Machine-learning estimates, not calculations

| compound | method | remark | work of separation W_sep [J/m2] |
|---|---|---|---|
| I-42m Ag2BaGeS4(100) on R-3m TlBiTe2(0001) | ML-r²SCAN+rVV10 | - | 0.31 |
| TiO2(110) (P4_2/mnm)/Ag2GeS3(010) stack | ML-r²SCAN+rVV10 | - | 0.72 |
| P63/mmc Ti3SiC2(0001) on Pnma ZrPtGe(001) | ML-r²SCAN+rVV10 | - | 4.44 |
| PrH2(110)/Co2AlSi2(01-11) stack | ML-r²SCAN+rVV10 | - | 2.13 |
| LaPd3(111)/ScAlN2(100) [wurtzite (11-20)] stack | ML-r²SCAN+rVV10 | this method failed a lab check: work of separation | 1.78 |
| I4/mmm K2MgH4(001) on Fm-3m PbSe(100) | ML-r²SCAN+rVV10 | - | 0.29 |
| MoSi2(110)/AlP(100) stack | ML-r²SCAN+rVV10 | this method failed a lab check: work of separation | 1.87 |
| TiB(001)/Pt(100) stack | ML-r²SCAN+rVV10 | - | 5.67 |